Estimated by a model fitted to DFT

{"compound": "Ti5Se4(100) covered by In(110)", "method": "ML-estimated r²SCAN+rVV10", "interfacial work of separation [J/m²]": 1.07}
{"compound": "Zr2Si(001) covered by PrHg(111)", "method": "ML-estimated r²SCAN+rVV10", "interfacial work of separation [J/m²]": 2.49}
{"compound": "LaRhO3(100) covered by GdScO3(001)", "method": "ML-estimated r²SCAN+rVV10", "interfacial work of separation [J/m²]": 3.5}
{"compound": "CoAl(110) on OsB2(110) (ruthenium diboride structure)", "method": "ML-estimated r²SCAN+rVV10", "remark": "this method has passed no lab check, and failed one on pairs that react", "interfacial work of separation [J/m²]": 4.09}
{"compound": "FeRh(100) covered by ScGe(010)", "method": "ML-estimated r²SCAN+rVV10", "interfacial work of separation [J/m²]": 2.73}
{"compound": "CoCr2O4(110) covered by NiMnSb(110)", "method": "ML-estimated r²SCAN+rVV10", "remark": "this method failed a lab check: work of separation", "interfacial work of separation [J/m²]": 2.28}
{"compound": "rhombohedral Ga2O3(0001) covered by monoclinic MoO2(010)", "method": "ML-estimated r²SCAN+rVV10", "remark": "this method failed a lab check: work of separation", "interfacial work of separation [J/m²]": 0.83}
{"compound": "V6Si5(110) covered by Ta(100)", "method": "ML-estimated r²SCAN+rVV10", "interfacial work of separation [J/m²]": 4.86}
{"compound": "I4/m Nb4N5(100) on P4/nmm PbBrF(001)", "method": "ML-estimated r²SCAN+rVV10", "remark": "this method failed a lab check: work of separation", "interfacial work of separation [J/m²]": 0.71}
{"compound": "KAs(010) covered by fcc Co(111)", "method": "ML-estimated r²SCAN+rVV10", "remark": "this method failed a lab check: work of separation", "interfacial work of separation [J/m²]": 0.86}
{"compound": "Ru(0001) covered by Co2MnGe(100)", "method": "ML-estimated r²SCAN+rVV10", "interfacial work of separation [J/m²]": 4.9}
{"compound": "MoB(001) covered by Sn(101)", "method": "ML-estimated r²SCAN+rVV10", "interfacial work of separation [J/m²]": 2.26}
{"compound": "GdGaO3(110) covered by MgPdF6(01-12)", "method": "ML-estimated r²SCAN+rVV10", "interfacial work of separation [J/m²]": 2.35}
{"compound": "Au(111) covered by V6C5(0001)", "method": "ML-estimated r²SCAN+rVV10", "interfacial work of separation [J/m²]": 3.06}
{"compound": "Pnma Ni2Si(100) on I-42d CuAlSe2(101)", "method": "ML-estimated r²SCAN+rVV10", "remark": "this method failed a lab check: work of separation", "interfacial work of separation [J/m²]": 1.65}
{"compound": "CeO2(110) covered by BiOI(001)", "method": "ML-estimated r²SCAN+rVV10", "interfacial work of separation [J/m²]": 0.36}
{"compound": "PdGe(111) covered by SrPd5(10-10)", "method": "ML-estimated r²SCAN+rVV10", "interfacial work of separation [J/m²]": 3.49}
{"compound": "SnO2(101) covered by NbGe2(0001)", "method": "ML-estimated r²SCAN+rVV10", "remark": "this method failed a lab check: work of separation", "interfacial work of separation [J/m²]": 2.18}
{"compound": "BaI2(001) covered by HfW2(111)", "method": "ML-estimated r²SCAN+rVV10", "remark": "this method failed a lab check: work of separation", "interfacial work of separation [J/m²]": 1.15}
{"compound": "CaZnF4(101) covered by NbIr3(110)", "method": "ML-estimated r²SCAN+rVV10", "remark": "this method failed a lab check: work of separation", "interfacial work of separation [J/m²]": 1.82}
{"compound": "AgScO2(0001) covered by Pm(0001)", "method": "ML-estimated r²SCAN+rVV10", "remark": "this method failed a lab check: work of separation", "interfacial work of separation [J/m²]": 3.17}
{"compound": "I4/m Ti4O5(001) on P4/mcc NbTe4(100)", "method": "ML-estimated r²SCAN+rVV10", "interfacial work of separation [J/m²]": 1.18}
{"compound": "Al4C3(0001) covered by K2SO4(100)", "method": "ML-estimated r²SCAN+rVV10", "interfacial work of separation [J/m²]": 0.43}
{"compound": "CaMg2As2(0001) covered by MoSe2(0001)", "method": "ML-estimated r²SCAN+rVV10", "interfacial work of separation [J/m²]": 0.43}